Machine-learning estimates for materials that may not exist (not first-principles results):

Formula & Space group & Method & Remark & Result \\
\hline
Ca8Fe2Ir3 & C2/m & ML-DFT (r2SCAN) & - & D(E$_F$) 0.461 per eV per atom \\
Ba6Pt2N & P21/c & ML-DFT (r2SCAN) & - & σ$_{abs}$/V for a small spherical nanoparticle in water at λ = 400–700 nm 24.6 μm²/μm³ \\
rhombohedral Fe$_{12}$YC$_6$ & R$\bar{3}$m & ML-DFT (r2SCAN) & - & magnetization 1.276 T \\
Fm-3m Co2FeAl(100) on Pa-3 MgSe2(110) & - & ML-r2SCAN+rVV10 with HSE06 band edges & this method failed a lab check & p-type Schottky barrier height 1.24 eV \\